Surrogate-model predictions

Calculations on niobium at the titanium position complexed with scandium at the titanium position in anatase TiO₂ [I4₁/amd] with estimated HSE06 yield an association energy (isolated defects minus complex) for Nb_Ti (q = +1) + Sc_Ti (q = 0) → (Nb_Ti–Sc_Ti) (q = +1) of 0.02 eV.